Formula, Theory, Remark, Formation energy per atom (ΔEf) [eV per atom]
non-crystalline SiO₂-Al₂O₃-Sc₂O₃ (molar ratio 75.8:16.8:7.5), ML-r2SCAN, a learned potential made the glass, -3.04
non-crystalline Se₄₄Ga₂₈Te₂₀Ge₈, ML-r2SCAN+D3, a learned potential made the glass, -0.36